* chalcopyrite BeSnP$_{2}$, Al$_{Sn}$: an ML model of the study of a defect (r2SCAN, against HSE06's band edges) (remark: further charges may be stable) defect's formation energy in mid-gap, under the growth that favours it 0.12 eV
* CuPt2Te2 (space group Ibam): ML-HSE06 hybrid DFT estimated band gap 0.00 eV